Estimates from a network trained on simulations for possibly hypothetical materials.

Formula	Symmetry	Theory	Remark	Result
tetragonal Ag<sub>2</sub>PdSc<sub>3</sub>(101) surface	P4/mmm	ML-r2SCAN	-	work function 3.29 eV
Fm-3m GeTe(110) on F-43m ZnS(111)B, fit 2	-	ML-r2SCAN+rVV10 with HSE06 band edges	-	valence offset (film less substrate) 1.56 eV
trigonal Pt<sub>3</sub>Fe<sub>8</sub>Al<sub>16</sub>Nb<sub>6</sub>Hf<sub>8</sub>	P3m1	ML-r2SCAN	-	plasma frequency 1.17 eV
KTaO<sub>3</sub>/BiInO<sub>3</sub>, pseudomorphic on KTaO<sub>3</sub>(001)	-	an ML model of a dielectric-dependent hybrid+SOC	this method failed a lab check	hole barrier from the first layer into the second -0.89 eV